Rough figures, taken from calculations and perturbed at random.

With exchange and correlation described by approximate HSE06, the transition level above valence band (+1/0) for the S-Li pair (S_O–Li_i) in monoclinic HfO2 (P2_1/c) (remark: some electrons of S_O–Li_i(0) may be the host's own; a level of S_O–Li_i may be missing) is 4.79 eV.
The approximate HSE06 number for the transition level above valence band (+1/-1) of the Mg-H pair (Mg_Ti–H_i) in rutile (TiO2) (remark: sensitive to the host's soft mode; the host may rearrange around Mg_Ti–H_i(+1)) is about 0.69 eV.
The approximate PBE0 transition level above valence band (+2/+1) for the N-N pair (N_O–N_O) in α-Al2O3 (R-3c) is about 2.41 eV.
The approximate r²SCAN prediction for the transition level above valence band (+2/0) of the As-P pair (As_C–P_C) in cubic diamond (C) (remark: As_C–P_C(0) has rearranged away from the named sites; the host may rearrange around As_C–P_C(0)) is about 2.61 eV.
For the Al-N pair (Al_Ga–N_O) in β-Ga2O3 (remark: Al_Ga–N_O(+5) may not be converged; Al_Ga–N_O(+4) has rearranged away from the named sites; the host may rearrange around Al_Ga–N_O(+4); the host may rearrange around Al_Ga–N_O(+5)), the transition level above valence band (+5/+4) expected from approximate HSE06 is about 1.08 eV.
Method: approximate r²SCAN; property: transition level above valence band (0/-2); structure: the Ta-N pair (Ta_Hf–N_i) in m-HfO2 (remark: Ta_Hf–N_i(-2) can rearrange into a lower defect; Ta_Hf–N_i can rearrange into a lower defect); value: 1.8 eV.
Based on approximate r²SCAN, the transition level above valence band (+1/0) for the O vacancy (V_O) in HfO2 (Pca2_1) is estimated at 2.8 eV.
What does approximate HSE06 give for the transition level above valence band (+4/+2) of an oxygen divacancy (V_O–V_O) in Si2N2O (Cmc2_1) (remark: v_O–v_O(+4) may not be converged)? about 1.0 eV.
What does approximate r²SCAN give for the transition level above valence band (+1/0) of substitutional B on the Al site (B_Al) in AlN? -0.3 eV.
In approximate r²SCAN, the transition level above valence band (0/-2) associated with the H-H pair (H_i–H_i) in ZrSiO4 (I4_1/amd) is about 4.73 eV.
For Ti on Hf's site next to a vacancy of O in HfSiO4 (I41/amd), we find the approximate HSE06 transition level above valence band (0/-1) to be about 3.4 eV.
Based on approximate PBE0, the transition level above valence band (+5/+1) for the C-Li pair (C_O–Li_i) in monoclinic HfO2 (remark: C_O–Li_i(+5) may not be converged) is estimated at 2.43 eV.
